Surrogate-model predictions

| Crystal | Case | Functional | Binding energy (Sc_{Hf}[−1] + Se_{O}[−2] ⇌ (Sc_{Hf}–Se_{O})[−3], positive means attraction) [eV] |
|---|---|---|---|
| ferroelectric orthorhombic HfO2 | pair made of Sc at the Hf position and Se at the O position | ML-predicted HSE06 | 0.11 |